Estimates, from a fitted model

ML-estimated incompressibility [GPa]
Ca10P6O25 99
InAsO4 88
CeSn5Ir 85
SnRhAs 128
NbH5 41.7
Ag6Se10O33 37.9
Zn3Bi2 46.4
Nb0.94Mo0.06 178